- tetragonal Pd₃Si₂ (P4/mbm), interchange of one Pd atom and one Si atom, charge: 0: ML-r2SCAN formation energy of a pair of neighbouring anti-site defects 1.8 eV
- cubic Al₃Na₄Ge₃O₁₂Cl (P4̄3n), interchange of one Al atom and one Ge atom, charge: 0: ML-r2SCAN formation energy of a pair of neighbouring anti-site defects 1.1 eV